Approximate values from a learned model for real and hypothetical materials (not simulated directly):

1. MgBe3In2Ga2O10 [P-1]: ML-r²SCAN bulk modulus 175 GPa
2. AlN–Cd<sub>x</sub>Zn<sub>1−x</sub>O (x = 0.25) heterointerface on In<sub>0.25</sub>Al<sub>0.75</sub>N(0001): ML-HSE06 + SOC estimated energy gap of Cd<sub>0.25</sub>Zn<sub>0.75</sub>O 1.9 eV
3. cubic Ga<sub>3</sub>Ag<sub>4</sub>Ge<sub>3</sub>O<sub>12</sub>Cl [P-43n]: ML-r²SCAN vibrational energy at 0 K 62 meV per atom
4. Mg4Bi6O13 [Amm2]: ML-r²SCAN max. phononic bandgap width 5 cm⁻¹
5. SrAl2O4 [Fd-3m]: ML-r2SCAN, of the electrons alone, at long wavelengths refractive index 1.8
6. K4(OCN)Br3 [Pnma]: ML-r2SCAN+rVV10 longitudinal sound velocity 3.5 km/s
7. tetragonal Rh<sub>15</sub>Cu<sub>4</sub>Mg [P4/mmm]: ML-r²SCAN transverse contraction ratio 0.32
8. tetragonal Ta<sub>2</sub>NS<sub>2</sub> [P4/mmm]: ML-r2SCAN+rVV10 ρλ figure of merit along the worst transport axis 113 ×10⁻¹⁶ Ω m²